Machine-learning estimates, not calculations

{"formula": "hexagonal SrPd5 (10-10) grown on zircon-type TaBO4 (110)", "xc": "ML-predicted r2SCAN+rVV10", "remark": "this method failed a lab check: work of separation", "separation work [J/m²]": 1.5}
{"formula": "CsCl-type VTc (110) grown on orthorhombic ZrSi (001)", "xc": "ML-predicted r2SCAN+rVV10", "separation work [J/m²]": 4.07}
{"formula": "cubic TmMg (100) grown on cubic Si (110)", "xc": "ML-predicted r2SCAN+rVV10", "remark": "this method failed a lab check: work of separation", "separation work [J/m²]": 3.23}
{"formula": "tetragonal CoSn2 (100) grown on CrB-type TaB (010)", "xc": "ML-predicted r2SCAN+rVV10", "separation work [J/m²]": 3.33}
{"formula": "tetragonal CuAl2 (101) grown on rhombohedral Sb (0001)", "xc": "ML-predicted r2SCAN+rVV10", "separation work [J/m²]": 0.84}
{"formula": "L12 VRh3 (110) grown on tetragonal MnF2 (100)", "xc": "ML-predicted r2SCAN+rVV10", "remark": "this method failed a lab check: work of separation", "separation work [J/m²]": 1.48}
{"formula": "cubic ZrMo2 (111) grown on 4H SiC (0001)A", "xc": "ML-predicted r2SCAN+rVV10", "remark": "this method failed a lab check: work of separation", "separation work [J/m²]": 5.4}
{"formula": "Fm-3m NiSi2(111) on Cmcm FeAl6(001)", "xc": "ML-predicted r2SCAN+rVV10", "separation work [J/m²]": 2.65}
{"formula": "α-NdB3O6 (10-1) grown on PbFCl-type LaSF (101)", "xc": "ML-predicted r2SCAN+rVV10", "separation work [J/m²]": 0.65}
{"formula": "rhombohedral ZnPdF6 (0001) grown on rhombohedral MgTiO3 (0001)", "xc": "ML-predicted r2SCAN+rVV10", "separation work [J/m²]": 1.95}
{"formula": "hexagonal HfB2 (11-20) grown on hexagonal Nb5N6 (10-10)", "xc": "ML-predicted r2SCAN+rVV10", "separation work [J/m²]": 4.05}
{"formula": "cubic ZrN (100) grown on orthorhombic Bi2SiO5 (100)", "xc": "ML-predicted r2SCAN+rVV10", "remark": "this method failed a lab check: work of separation", "separation work [J/m²]": 2.38}
{"formula": "NaCl-type GdSb (100) grown on α-Tl (0001)", "xc": "ML-predicted r2SCAN+rVV10", "separation work [J/m²]": 0.88}
{"formula": "CsCl-type VTc (111) grown on cubic YMg (110)", "xc": "ML-predicted r2SCAN+rVV10", "separation work [J/m²]": 3.3}
{"formula": "columbite-type CaNb2O6 (010) grown on antifluorite Na2Te (110)", "xc": "ML-predicted r2SCAN+rVV10", "separation work [J/m²]": 0.75}
{"formula": "cubic YSb (100) grown on delafossite PtCoO2 (11-20)", "xc": "ML-predicted r2SCAN+rVV10", "separation work [J/m²]": 2.37}
{"formula": "cubic CaTe (100) grown on cubic RbBr (100)", "xc": "ML-predicted r2SCAN+rVV10", "separation work [J/m²]": 0.2}
{"formula": "cubic BaO (100) grown on cubic ZrOS (100)", "xc": "ML-predicted r2SCAN+rVV10", "separation work [J/m²]": 2.09}
{"formula": "Pnma AlO2H(100) on Fm-3m LiI(110)", "xc": "ML-predicted r2SCAN+rVV10", "separation work [J/m²]": 0.28}
{"formula": "I4/mmm NbGa3(001) on Pm-3m PaIr3(100)", "xc": "ML-predicted r2SCAN+rVV10", "separation work [J/m²]": 4.08}
{"formula": "rhombohedral TlErS2 (0001) grown on tetragonal BaHI (001)", "xc": "ML-predicted r2SCAN+rVV10", "separation work [J/m²]": 0.14}
{"formula": "Cu3Au-type NbIr3 (110) grown on CsCl-type ErMg (110)", "xc": "ML-predicted r2SCAN+rVV10", "separation work [J/m²]": 4.9}
{"formula": "I41/amd YSi2(103) on Ccce AuSn4(001)", "xc": "ML-predicted r2SCAN+rVV10", "separation work [J/m²]": 1.06}
{"formula": "fcc Cu (100) grown on tetragonal Cu2CdSiTe4 (001)", "xc": "ML-predicted r2SCAN+rVV10", "remark": "this method failed a lab check: work of separation", "separation work [J/m²]": 1.28}